Calculated results with some random noise added

wurtzite AlN (P63mc), As on N's site | approximate HSE06 (remark: As_N can rearrange into a lower defect) | +2/+1 charge-state transition energy above the VBM 0.05 eV
monoclinic HfO2, In on Hf's site next to interstitial F | approximate HSE06 (remark: In_Hf–F_i(0) can rearrange into a lower defect; the host may rearrange around In_Hf–F_i(0); In_Hf–F_i can rearrange into a lower defect) | ε(0/-2) referenced to the valence band edge 1.15 eV
4H-SiC (P63mc), N_C-P_C complex | approximate HSE06 | (+2/+1) level measured from the valence band maximum 2.74 eV
bixbyite In2O3, nearest-neighbor pair of W replacing an In atom and Hf at an In site | approximate HSE06 (remark: Hf_In–W_In(+4) may not be converged) | +4/+3 level relative to the VBM 2.15 eV
HfZrO4 (Pc), Mg replacing a Hf atom paired with substitutional Ti on the Hf sublattice, an ordered alloy | approximate HSE06 | transition level above valence band (0/-2) 1.1 eV
rutile SnO2, aluminum atom occupying a tin site | approximate HSE06 | 0/-1 level relative to the VBM 0.8 eV
bixbyite Y2O3, Ge on Y's site next to Ge on Y's site | approximate HSE06 | ε(+2/0) above the valence band maximum 3.06 eV
wurtzite GaN, beryllium on the gallium site paired with the gallium vacancy | approximate HSE06 (remark: Be_Ga–v_Ga(0) can rearrange into a lower defect; Be_Ga–v_Ga can rearrange into a lower defect) | ε(0/-1) − E_V 0.96 eV
alpha-quartz SiO2 (P3221), Al_Si-Mg_Si complex | approximate HSE06 | ε(-1/-2) referenced to the valence band edge 3.01 eV
monoclinic ZrO2, complex of Cl on the O site and Hf in place of one Zr atom | approximate HSE06 (remark: Cl_O–Hf_Zr(+3) has rearranged away from the named sites; the host may rearrange around Cl_O–Hf_Zr(+3)) | transition level for +3/+1 relative to the VBM 0.84 eV
cubic Sc2O3, complex of H at an interstitial site and F at a site normally held by O at nearest-neighbour separation | approximate HSE06 | energy of the 0/-1 transition above the valence band top 5.76 eV
hexagonal La2O3 (P-3m1), Ge on La's site | approximate HSE06 | location of ε(-1/-3) above the valence band edge 4.59 eV
wurtzite ZnO, complex of gallium at a zinc site and the zinc vacancy | approximate HSE06 | +1/0 thermodynamic level (from VBM) 0.43 eV
ZrSiO4 (I41/amd), nearest-neighbour configuration of one H atom in an interstitial position and the V_Si defect | approximate HSE06 (remark: the host may rearrange around v_Si–H_i(0)) | 0/-3 thermodynamic level (from VBM) 2.91 eV
orthorhombic Si2N2O, complex of substitutional O on the N site and the O-on-N substitution at nearest-neighbour separation | approximate HSE06 (remark: the host may rearrange around O_N–O_N(-1)) | ε(-1/-2) − E_V 5.05 eV
θ-Al2O3, substitutional Mg on the Al site directly beside an empty Al lattice site | approximate HSE06 (remark: Mg_Al–v_Al(-3) may not be converged; Mg_Al–v_Al can rearrange into a lower defect) | transition level above valence band (-2/-3) 2.15 eV
tetragonal SrTiO3, F_O-Mg_Ti complex | approximate HSE06 (remark: sensitive to the host's soft mode; the perfect host can distort, which the reference lacks; the host may rearrange around F_O–Mg_Ti(+1)) | +1/-1 charge-state transition energy above the VBM 0.48 eV